Machine-learning estimates for known or invented materials (not calculations)

We ran ML-r²SCAN on WCu₂Al in P4/mmm and found that its hydrostatic bulk modulus is 190 GPa.

When Cs₃BaTiGe₂Cl₁₃ in P4mm is calculated with ML-r2SCAN+rVV10, the mean phonon frequency is 134 cm-1.